Calculated results with some random noise added

formula & space group & case & functional & remark & result \\
\hline
BN & - & interstitial Sb atom in charge state +1, hexagonal, unpaired electrons: 2 & approximate r2SCAN & - & migration barrier (within the (0 0 1) plane) 0.08 eV \\
monoclinic HfO2 & P21/c & nearest-neighbor pair of a Si atom occupying a Hf site and Lu substituting for Hf & approximate HSE06 & - & thermodynamic 0/-1 level above the valence band 1.29 eV \\
Hf0.5Zr0.5O2 in hafnia's polar orthorhombic form, with Hf and Zr in alternate (001) planes & - & interstitial hydrogen & approximate HSE06 & - & +1/-1 thermodynamic level (from VBM) 3.73 eV \\
wurtzite ZnO & P63mc & complex of N at an O site and a H_i interstitial & approximate HSE06 & - & binding energy (positive if they attract) (Fermi level at the conduction band's bottom) 1.66 eV \\
rutile (TiO2) & - & vacancy of Ti next to interstitial H & approximate HSE06 & sensitive to the host's soft mode & binding energy (positive if they attract) (v_Ti(-4) + H_i(+1) → v_Ti–H_i(-3)) 0.61 eV \\
baddeleyite (ZrO2) & - & Ca on Zr's site next to Nb on Zr's site & approximate HSE06 & - & equilibrium binding energy at the conduction band's bottom 0.07 eV \\
bixbyite Y2O3 & - & Hf on the Y site beside Hf on the Y site & approximate HSE06 & - & thermodynamic +1/0 level above the valence band 4.89 eV \\
SiGe, ordered as zinc blende (the real alloy is random) & - & B on the Si site paired with a F atom at an interstitial site & approximate HSE06 & B_Si–F_i(0) can rearrange into a lower defect; B_Si–F_i can rearrange into a lower defect; B_Si(-1) can rearrange into a lower defect; F_i(+1) can rearrange into a lower defect; F_i can rearrange into a lower defect & binding energy (positive if they attract) (B_Si(-1) + F_i(+1) → B_Si–F_i(0)) 0.37 eV \\
wurtzite AlN & - & interstitial Cl atom [-1] & approximate r2SCAN & r2SCAN's barrier changed by +0.32 eV from the smaller supercell to the larger, so it may not be converged in the cell's size & rate-limiting migration barrier (within the (0 0 1) plane) 0.95 eV \\
wurtzite GaN & - & Cd_Ga-Ga_i complex & approximate HSE06 & - & binding energy of the complex formed via Cd_Ga(-1) + Ga_i(+3) → Cd_Ga–Ga_i(+2) 2.5 eV \\
hexagonal La2O3 & - & Hf_La-Si_La pair & approximate HSE06 & the host may rearrange around Hf_La–Si_La(0) & binding energy of the pair in charge state 0 0.83 eV \\
beta-Ga2O3 & C2/m & F-on-O substitution paired with one Fe atom in place of a host Ga atom at nearest-neighbour distance & approximate HSE06 & - & binding energy (positive if they attract) (F_O(+1) + Fe_Ga(+1) → F_O–Fe_Ga(+2)) -0.59 eV \\
rhombohedral LaAlO3 & - & interstitial H beside N substituting for O & approximate HSE06 & - & pair binding energy at total charge 0 1.68 eV \\
rutile GeO2 & - & first-neighbour pair formed by a vacant Ge site and the H_i defect & approximate HSE06 & v_Ge–H_i can rearrange into a lower defect; v_Ge(-4) may not be converged; v_Ge can rearrange into a lower defect & Fermi-level-dependent binding energy at the conduction band's bottom 3.62 eV \\
zinc-blende GaP & F-43m & vacancy of P next to interstitial H & approximate HSE06 & v_P–H_i can rearrange into a lower defect; v_P can rearrange into a lower defect & energy released by the reaction v_P(+1) + H_i(+1) → v_P–H_i(+2) 1.37 eV \\
3C-SiC & F-43m & 1NN complex of O substituting for C with O at a site normally held by C & approximate HSE06 & - & ε(+4/+2) referenced to the valence band edge 1.07 eV \\